Approximate values from a learned model for real and hypothetical materials (not simulated directly).

Y3Mg2Ge4 [C2/m] | ML-DFT-r2SCAN | atomization energy per atom: 4.22 eV atom⁻¹
Hg3CuAu4 [Pmmm] | ML-DFT-r2SCAN | ε_2 at 633 nm: 13.9
monoclinic Sr₃Ac₃Mg₃ZnGa₂ [No. 12] | ML-r2SCAN+rVV10 | shear wave velocity: 1.83 km s⁻¹
GaAs₀.₂₅P₀.₇₅/In₀.₂₅Al₀.₇₅P heterojunction grown on GaAs(001) | ML-HSE06 + spin-orbit coupling | predicted energy gap of the first layer: 1.64 eV